Machine-learning estimates for materials that may not exist

Sr2NiSi2 (C2/m)
functional: ML-DFT-r2SCAN
minimum unscreened plasma frequency: 1.82 eV

Zn₂Au₃Ga₄Al (P-4m2, No. 115)
functional: ML-DFT-r2SCAN
minimum unscreened plasma frequency: 5.88 eV

Zr₃₆ScNb₄Al₇ (P6₃/mmc, No. 194)
functional: ML-DFT-r2SCAN
minimum unscreened plasma frequency: 1.64 eV

FeCo₃Zr₂ (R3m, No. 160)
functional: ML-DFT-r2SCAN
minimum unscreened plasma frequency: 2.48 eV

Hf5Sc3AuN6 (P63/mmc)
functional: ML-DFT-r2SCAN
minimum unscreened plasma frequency: 2.14 eV

Ba₇Ca₇Y₂Mg₁₄Ga₃ (P4/mmm, No. 123)
functional: ML-DFT-r2SCAN
minimum unscreened plasma frequency: 1.50 eV

SnBi₃ (Immm, No. 71)
functional: ML-r²SCAN+rVV10
minimum unscreened plasma frequency: 5.76 eV

CaTa2Pd9 (P4/mmm)
functional: ML-DFT-r2SCAN
minimum unscreened plasma frequency: 1.81 eV

Ca₃Zn₂Al₇ (P-62m, No. 189)
functional: ML-DFT-r2SCAN
minimum unscreened plasma frequency: 3.60 eV

CaY3Mg4 (Pmmm)
functional: ML-DFT-r2SCAN
minimum unscreened plasma frequency: 3.01 eV

Sc₆AlP₂Se₃ (C2/m, No. 12)
functional: ML-DFT-r2SCAN
minimum unscreened plasma frequency: 2.50 eV

Ru3P2 (P-4m2)
functional: ML-DFT-r2SCAN
minimum unscreened plasma frequency: 3.09 eV

H₃Ni₄As₄ (P-3m1, No. 164)
functional: ML-DFT-r2SCAN
minimum unscreened plasma frequency: 3.16 eV

FeCo5Al6 (Immm)
functional: ML-DFT-r2SCAN
minimum unscreened plasma frequency: 3.03 eV

V₃N (C222₁, No. 20)
functional: ML-DFT-r2SCAN
minimum unscreened plasma frequency: 1.98 eV

La6Y2BPd3Rh7 (P63mc)
functional: ML-DFT-r2SCAN
minimum unscreened plasma frequency: 1.99 eV